Machine-learning estimates, not calculations

formula & symmetry & case & functional & remark & charge-state transition level (3-/4-) under the CBM [eV] \\
\hline
HfO$_2$ & Pca2$_1$, orthorhombic & Li$_{Hf}$–Ti$_{Hf}$ & ML-estimated HSE & shallow levels aren't counted & 1.66 \\